{"formula": "Fm-3m Al(111) on Pnma SnSe(100)", "xc": "ML-r2SCAN+rVV10 with HSE06 band edges", "remark": "this method failed a lab check", "E_c − E_F at the interface [eV]": 0.35}
{"formula": "amorphous Ge68Sc19Ti7Ta6 oxynitride with 37% N", "xc": "ML-DFT-r2SCAN", "remark": "a learned potential made the glass", "formation energy per atom (ΔE_f) [eV atom⁻¹]": -1.84}
{"formula": "monoclinic C₁₆H₁₂O₃", "sg": "P2₁, No. 4", "xc": "ML-DFT-HSE06", "predicted E_gap [eV]": 3.40}
{"formula": "Zn2Si2AsP3", "sg": "C2", "case": "Zn migration by the vacancy mechanism, charge: 2, path: the easiest", "xc": "ML-r2SCAN on a learned potential's paths", "E_mig [eV]": 1.26}
{"formula": "triclinic C₂₆H₃₆Ir₄O₆", "sg": "P1̄, No. 2", "xc": "ML-r2SCAN+rVV10", "effective hole mass [m_e]": 10.9}
{"formula": "amorphous Ge24Te76", "xc": "an ML model of a learned potential", "density (d) [g/cc]": 5.34}
{"formula": "KAs (001)/CdF₂ (110) heterointerface", "xc": "ML-r2SCAN+rVV10 with HSE06 band edges", "hole barrier from KAs into CdF₂ [eV]": 4.86}
{"formula": "RbSmS₂ (101̄4)/CuInS₂ (110) heterointerface", "xc": "ML-r2SCAN+rVV10 with HSE06 band edges", "remark": "4f levels left out", "hole barrier from RbSmS₂ into CuInS₂ [eV]": -0.93}
{"formula": "Nb (110)/single-layer HfS₂ junction", "xc": "ML-r2SCAN+rVV10 with HSE06 band edges", "remark": "this method failed a lab check", "E_c − E_F at the interface [eV]": 0.44}
{"formula": "orthorhombic BaAcO₂I", "sg": "Cmcm, No. 63", "xc": "ML-DFT-r2SCAN", "predicted E_gap [eV]": 3.50}
{"formula": "TaB₂ (101̄1) on a SrSe (100) substrate", "xc": "ML-r2SCAN+rVV10", "remark": "this method failed a lab check", "work of separation W_sep [J/m2]": 0.80}
{"formula": "pyrochlore Mn₂Sc₂O₇", "xc": "ML-r2SCAN+U", "formation enthalpy [eV atom⁻¹]": -2.86}
{"formula": "amorphous B59Mg29Ca12 oxide", "xc": "ML-r2SCAN+rVV10", "remark": "a learned potential made the glass", "mass per unit volume [g/cc]": 2.53}
{"formula": "InGaP₂ (100) [zincblende (110)] on a cubic ZnS (110) substrate", "xc": "ML-r2SCAN+rVV10", "remark": "this method failed a lab check", "work of separation W_sep [J/m2]": 1.37}
{"formula": "orthorhombic RuAl₂", "sg": "Fddd, No. 70", "case": "migration of the aluminum vacancy, path: the easiest", "xc": "ML-HSE06 on a learned potential's paths", "E_mig [eV]": 0.49}
{"formula": "hexagonal Ca₂MgSiF₂(202̄1) surface", "sg": "P6₃/mmc, No. 194", "xc": "ML-DFT-r2SCAN", "ionization potential (IP) [eV]": 2.96}
{"formula": "orthorhombic SrNiSnO(PO₄)₂", "sg": "Pnma, No. 62", "xc": "ML-r2SCAN+U", "formation enthalpy [eV atom⁻¹]": -2.47}
{"formula": "Y3SeO7", "sg": "C2221", "xc": "ML-DFT-r2SCAN", "predicted E_gap [eV]": 0.00}
{"formula": "monoclinic Ca₂MgGaN₃(101) surface", "sg": "C2, No. 5", "xc": "ML-RPBE", "RPBE ΔE_ads(*O) [eV]": 0.20}
{"formula": "tetragonal Cu₂InBS₄", "sg": "I4̄2m, No. 121", "case": "temperature: 300", "xc": "ML-DFT-r2SCAN", "average LTC at 300 K excluding isotope scattering, from r2SCAN Boltzmann transport calculations [W/mK]": 5.6}
{"formula": "Co2Si-type Ni₂Si (210) covered by Nb (110)", "xc": "ML-r2SCAN+rVV10", "remark": "this method failed a lab check", "work of separation W_sep [J/m2]": 4.40}
{"formula": "CuIn2Si2N5", "sg": "C2", "xc": "ML-DFT-r2SCAN", "effective hole mass [m_e]": 2.09}
{"formula": "orthorhombic CNb₃(103) surface", "sg": "Immm, No. 71", "xc": "ML-DFT-r2SCAN", "work function φ [eV]": 3.90}
{"formula": "ZrIr₃/α-Ga₂O₃ (0001) Schottky junction", "xc": "ML-r2SCAN with HSE06 band edges", "remark": "this method failed a lab check", "E_c − E_F at the interface [eV]": 0.60}
{"formula": "orthorhombic Ru₂ZnSi₂", "sg": "Cmmm, No. 65", "xc": "ML-DFT-r2SCAN", "bulk modulus B_0 [GPa]": 206}
{"formula": "tetragonal Ba(OH)Br·2H₂O", "sg": "P4/nmm, No. 129", "xc": "ML-r2SCAN and r2SCAN+rVV10", "ε(0)": 7.2}
{"formula": "AgCu2TaSe4", "sg": "P-42m", "case": "(101) surface", "xc": "ML-DFT-r2SCAN", "surface energy per unit area [J/m2]": 0.48}
{"formula": "RbAc2LaGa2Te3O3", "sg": "P-1", "xc": "ML-G0W0 with spin-orbit coupling", "predicted E_gap [eV]": 1.90}
{"formula": "crystalline ReC on amorphous HfSiO4 with 2 O/nm² between them", "xc": "ML-DFT-r2SCAN", "remark": "a learned potential made the glass", "unrelaxed work of separation [J/m2]": 1.31}
{"formula": "orthorhombic Mg₂GaFeSn₅", "sg": "Amm2, No. 38", "xc": "ML-DFT-r2SCAN", "plasma frequency ω_p [eV]": 3.65}
{"formula": "KV3O7", "sg": "C2/m", "case": "(001) surface", "xc": "ML-r2SCAN+U", "ionization potential (IP) [eV]": 4.20}
{"formula": "YNi3 on GaN(0001)", "xc": "ML-r2SCAN with HSE06 band edges", "remark": "this method failed a lab check", "E_c − E_F at the interface [eV]": 1.20}